Estimated by a model fitted to DFT

When the Mg-Be pair (Mg_Hf–Be_i) in monoclinic HfO2 [P21/c, no. 14] is calculated with surrogate hybrid DFT (HSE06), the binding energy (positive if they attract) (Fermi level at the conduction band's bottom) is 0.19 eV.
When the Fe-Sn pair (Fe_Zn–Sn_Ga) in monoclinic InGaZnO4 [P2/m, no. 10] (ordered alloy structure) is calculated with ML-hybrid DFT (HSE06), the binding energy (positive if they attract) (between neutral defects) is 0.06 eV.